Calculated results with some random noise added

Calculations on a substitutional tantalum impurity at the hafnium site (Ta_Hf) in HfZrO4 (HZO) in Pc (alloy in an ordered configuration) with approximate HSE (remark: some electrons of Ta_Hf(-3) may be the host's own) yield a transition level above valence band (-1/-3) of 5.21 eV.
Calculations on the hydrogen–vacancy complex (H_i–V_O) in theta-alumina with approximate HSE (remark: the atom fills the vacancy) yield a transition level above valence band (+1/-1) of 5.29 eV.
With approximate HSE, we obtain for the vacancy–indium complex (V_O–In_Zn) in wurtzite zinc oxide in P6_3mc a transition level above valence band (+3/+1) of 0.92 eV.
Calculations on the vacancy–carbon complex (V_Ga–C_Ga) in hexagonal gallium nitride with approximate HSE yield a transition level above valence band (0/-1) of 1.71 eV.